Rough figures, taken from calculations and perturbed at random

Compound & Space group & System & Method & (2+/0) transition level below the conduction band [eV] \\
\hline
theta-Al2O3 & - & pair made of a fluorine-on-oxygen substitution and a fluorine-on-oxygen substitution (F_O–F_O) & approximate HSE06 & 1.33 \\
β-Si3N4 & P63/m & O on N's site next to P on Si's site & approximate HSE06 & 4.32 \\